Machine-learning estimates, not calculations

| formula | space group | system | theory | remark | result |
|---|---|---|---|---|---|
| rutile TiO2 | P42/mnm, No. 136 | lutetium replacing titanium adjacent to zirconium replacing titanium | ML-hybrid DFT (HSE06) | - | binding energy (positive if they attract) (Lu_Ti(+1) + Zr_Ti(0) → Lu_Ti–Zr_Ti(+1)) -0.02 eV |
| MgO (magnesium oxide) | Fm-3m, No. 225 | aluminum replacing magnesium adjacent to yttrium replacing magnesium | ML-estimated hybrid DFT (HSE06) | shallow levels aren't counted | transition level above valence band (+2/+1) 5.97 eV |